| formula | space group | system | functional | remark | energy of formation for net charge -1 with the electron chemical potential at the VBM [eV] |
|---|---|---|---|---|---|
| Ca2Mg2GeSi | P4mm | Os on Si's site, in the growth that favours it most | ML-r²SCAN with HSE06 band edges | further charges may be stable | 2.4 |